1. Mg2PN3 (#36), Si_{N} defect: ML-r2SCAN with HSE06 band edges (remark: further charges may be stable) transition level below conduction band (+1/0) 3.5 eV
2. ordered Zn0.5Cd0.5Te (#216), F_{Te} defect: ML-r2SCAN+rVV10 with HSE06 band edges (remark: further charges may be stable) transition level below conduction band (+1/0) 0.4 eV
3. La3ZnAlS7 (#173), In_{Zn} defect: ML-HSE06 (remark: further charges may be stable) transition level below conduction band (+1/0) 1.0 eV
4. KNa3TcO5 (#12), Cr_{K} defect: ML-r2SCAN with HSE06 band edges (remark: further charges may be stable) transition level below conduction band (+1/0) 0.9 eV
5. ZnSiP2 (#122), As_{Si} defect: ML-DD-RSH-CAM (remark: further charges may be stable) transition level below conduction band (+1/0) 0.5 eV
6. olivine-type MgAl2S4, Fe_{Mg} defect: ML-HSE06 (remark: further charges may be stable) transition level below conduction band (+1/0) 2.9 eV
7. Sc2Se3 (#12), H_{i} defect: ML-HSE06 (remark: further charges may be stable) transition level below conduction band (+1/0) 0.0 eV
8. CuHgSeBr (#51), F_{Se} defect: ML-DD-RSH-CAM (remark: further charges may be stable) transition level below conduction band (+1/0) 1.6 eV
9. SiP (#186), P_{i} defect: ML-r2SCAN+rVV10 with HSE06 band edges (remark: further charges may be stable) transition level below conduction band (+1/0) 1.0 eV
10. Mo2SO7 (#31), O_{i} defect: ML-HSE06 (remark: further charges may be stable) transition level below conduction band (+1/0) 1.7 eV
11. TlGaMo2O8 (#164), Ru_{Mo} defect: ML-HSE06 (remark: further charges may be stable) transition level below conduction band (+1/0) 3.4 eV
12. Sr3P4 (#43), S_{P} defect: ML-r2SCAN+rVV10 with HSE06 band edges (remark: further charges may be stable) transition level below conduction band (+1/0) 0.9 eV